{"compound": "Lu2MgZrS6", "space_group": "C2/m", "system": "300 K", "method": "ML-r²SCAN+rVV10", "phonon thermal conductivity of the isotopically pure crystal [W m-1 K-1]": 4.1}
{"compound": "Na9ScMo6O24", "space_group": "R-3", "system": "temperature: 300", "method": "ML-r2SCAN meta-GGA", "lattice contribution to the thermal conductivity at room temperature (directional average, single isotope per element, r2SCAN + BTE) [W m-1 K-1]": 0.99}
{"compound": "Mg2Be5Zn3O10", "space_group": "C2/m", "system": "300 K", "method": "ML-r2SCAN meta-GGA", "phonon thermal conductivity of the isotopically pure crystal [W m-1 K-1]": 16.5}
{"compound": "Zr2OsPtSb2", "space_group": "I-42d", "method": "ML-r2SCAN meta-GGA", "lattice contribution to the thermal conductivity at room temperature (directional average, single isotope per element, r2SCAN + BTE) [W m-1 K-1]": 11.8}
{"compound": "CdMn2Cl6", "space_group": "P-31m", "system": "300 K", "method": "ML-r²SCAN+U+rVV10", "phonon thermal conductivity of the isotopically pure crystal [W m-1 K-1]": 2.22}
{"compound": "thallium antimony sulfide (TlSbS2)", "space_group": "R-3m", "method": "ML-r²SCAN+rVV10", "lattice contribution to the thermal conductivity at room temperature (directional average, single isotope per element, r2SCAN + BTE) [W m-1 K-1]": 1.03}
{"compound": "Cs2IS", "space_group": "Pmma", "system": "temperature: 300", "method": "ML-r2SCAN meta-GGA", "lattice contribution to the thermal conductivity at room temperature (directional average, single isotope per element, r2SCAN + BTE) [W m-1 K-1]": 0.41}
{"compound": "CaSbO3", "space_group": "P2_1/c", "system": "300 K", "method": "ML-r2SCAN meta-GGA", "phonon thermal conductivity of the isotopically pure crystal [W m-1 K-1]": 2.48}
{"compound": "RbNa2PO4", "space_group": "Pna2_1", "method": "ML-r2SCAN meta-GGA", "lattice contribution to the thermal conductivity at room temperature (directional average, single isotope per element, r2SCAN + BTE) [W m-1 K-1]": 0.93}
{"compound": "SnGe5Si4", "space_group": "I-4", "system": "temperature: 300", "method": "ML-r2SCAN meta-GGA", "lattice contribution to the thermal conductivity at room temperature (directional average, single isotope per element, r2SCAN + BTE) [W m-1 K-1]": 46}
{"compound": "AlV3Ge3B2O15", "space_group": "Pnma", "system": "at 300 K", "method": "ML-r2SCAN meta-GGA", "phonon thermal conductivity of the isotopically pure crystal [W m-1 K-1]": 8.8}
{"compound": "Na2Al4SnGeP6", "space_group": "Pmn21", "method": "ML-r²SCAN+rVV10", "lattice contribution to the thermal conductivity at room temperature (directional average, single isotope per element, r2SCAN + BTE) [W m-1 K-1]": 5.0}
{"compound": "Ba2TiPd2O8", "space_group": "Pnc2", "system": "300 K", "method": "ML-r²SCAN+rVV10", "phonon thermal conductivity of the isotopically pure crystal [W m-1 K-1]": 4.3}
{"compound": "dithallium tritelluride (Tl2Te3)", "space_group": "Cmc2_1", "system": "300 K", "method": "ML-r²SCAN+rVV10", "phonon thermal conductivity of the isotopically pure crystal [W m-1 K-1]": 0.309}
{"compound": "pekovite (SrSi2B2O8)", "system": "300 K", "method": "ML-r2SCAN meta-GGA", "phonon thermal conductivity of the isotopically pure crystal [W m-1 K-1]": 5.4}
{"compound": "Ba5C2N6", "space_group": "P-1", "system": "300 K", "method": "ML-r2SCAN meta-GGA", "phonon thermal conductivity of the isotopically pure crystal [W m-1 K-1]": 0.83}
{"compound": "Sn3Ge8VTe12", "space_group": "Cm", "method": "ML-r²SCAN+rVV10", "lattice contribution to the thermal conductivity at room temperature (directional average, single isotope per element, r2SCAN + BTE) [W m-1 K-1]": 1.35}
{"compound": "SrBON", "space_group": "P21/c", "system": "at 300 K", "method": "ML-r2SCAN meta-GGA", "phonon thermal conductivity of the isotopically pure crystal [W m-1 K-1]": 2.44}
{"compound": "Ac3PrO7", "space_group": "Cmcm", "method": "ML-r2SCAN meta-GGA", "lattice contribution to the thermal conductivity at room temperature (directional average, single isotope per element, r2SCAN + BTE) [W m-1 K-1]": 2.15}
{"compound": "BaCu2S2", "space_group": "Pnma", "system": "at 300 K", "method": "ML-r²SCAN+rVV10", "phonon thermal conductivity of the isotopically pure crystal [W m-1 K-1]": 1.35}
{"compound": "ZnLa2SSe3", "space_group": "P1", "system": "300 K", "method": "ML-r²SCAN+rVV10", "phonon thermal conductivity of the isotopically pure crystal [W m-1 K-1]": 1.32}
{"compound": "SbAsSe", "space_group": "Pnma", "system": "300 K", "method": "ML-r²SCAN+rVV10", "phonon thermal conductivity of the isotopically pure crystal [W m-1 K-1]": 2.70}
{"compound": "EuSc(BO3)2", "space_group": "P2_1", "system": "300 K", "method": "ML-r2SCAN meta-GGA", "phonon thermal conductivity of the isotopically pure crystal [W m-1 K-1]": 3.4}
{"compound": "CsLu2Cu3Se5", "space_group": "P4/mbm", "system": "300 K", "method": "ML-r2SCAN meta-GGA", "phonon thermal conductivity of the isotopically pure crystal [W m-1 K-1]": 0.93}